Learned estimates of DFT results

Calculations on Sr3Sc2Ga3Si6O21 (space group Ia-3d) with ML-r²SCAN (remark: without LO-TO splitting) yield a highest-frequency Γ mode without LO–TO splitting of 990 cm⁻¹.
Calculations on Li6Ta2TiIn3 (space group C2/c) with ML-r²SCAN (remark: without LO-TO splitting) yield a highest-frequency Γ mode without LO–TO splitting of 410 cm⁻¹.
Calculations on Ti8NbVAs6P6O48 (space group Pc) with ML-r2SCAN+U (remark: without LO-TO splitting) yield a highest-frequency Γ mode without LO–TO splitting of 1187 cm⁻¹.
Calculations on KTaCu3AsS4 (space group P21/m) with ML-r2SCAN+rVV10 (remark: without LO-TO splitting) yield a highest-frequency Γ mode without LO–TO splitting of 423 cm⁻¹.
Calculations on SrIn2P2 (space group P63/mmc) with ML-HSE06 (remark: without LO-TO splitting) yield a highest-frequency Γ mode without LO–TO splitting of 290 cm⁻¹.
Calculations on Ba2Sr2BF14 (space group P1) with ML-r²SCAN (remark: without LO-TO splitting) yield a highest-frequency Γ mode without LO–TO splitting of 940 cm⁻¹.
Calculations on As2BeO4 (space group Fddd) with ML-r2SCANh (remark: without LO-TO splitting) yield a highest-frequency Γ mode without LO–TO splitting of 1004 cm⁻¹.
Calculations on Tl6SI4 (space group P4/mnc) with ML-r2SCAN+rVV10 (remark: without LO-TO splitting) yield a highest-frequency Γ mode without LO–TO splitting of 188 cm⁻¹.
With ML-r²SCAN, we obtain for Na2ZnSi2O6 (space group Fdd2) (remark: without LO-TO splitting) a highest-frequency Γ mode without LO–TO splitting of 1057 cm⁻¹.
Calculations on Hf6Sc3Si5Ge2 (space group R-3m) with ML-r²SCAN (remark: without LO-TO splitting) yield a highest-frequency Γ mode without LO–TO splitting of 373 cm⁻¹.
With ML-r²SCAN, we obtain for Tl6Mg5PdO16 (space group P2/m) (remark: without LO-TO splitting) a highest-frequency Γ mode without LO–TO splitting of 611 cm⁻¹.
Calculations on Ni3Te4Se2 (space group Pmm2) with ML-r²SCAN (remark: without LO-TO splitting) yield a highest-frequency Γ mode without LO–TO splitting of 228 cm⁻¹.
Calculations on Cu8GeSe3O15 (space group Pna21) with ML-r²SCAN (remark: without LO-TO splitting) yield a highest-frequency Γ mode without LO–TO splitting of 823 cm⁻¹.
With ML-r²SCAN, we obtain for Cu2InS3 (space group Cmm2) (remark: without LO-TO splitting) a highest-frequency Γ mode without LO–TO splitting of 340 cm⁻¹.
Calculations on Na2Ca2(CO3)3 (space group I213) with ML-r²SCAN (remark: without LO-TO splitting) yield a highest-frequency Γ mode without LO–TO splitting of 1494 cm⁻¹.
With ML-r²SCAN, we obtain for Mg2SiO4 (dimagnesium silicate) (space group I4/mmm) (remark: without LO-TO splitting) a highest-frequency Γ mode without LO–TO splitting of 802 cm⁻¹.